Estimates, from a fitted model

For each compound: ML-estimated longitudinal velocity [m/s]; ML-estimated volume per atom [Å³]
As₄CdIn₂Si = 4369 25.6
Nd₀.₉₂Yb₀.₀₈ intermetallic = 2760 34.5
Ta2Tl3Cl19 = 2233 28.4
LaBe9Co4Si3Sb15 = 4842 19.52
Ba₀.₉₂Ni₄Sb₉.₆₆Si₂.₃₄ (No. 204) = 4432 22.2
TmAgSe₂ (thulium silver selenide) = 3468 24.3
Cu₃PbSe₅ (copper lead selenide) = 3389 22.7
Cu₀.₉₈Pd₀.₀₂Br₂ (copper palladium bromide) = 2314 25.7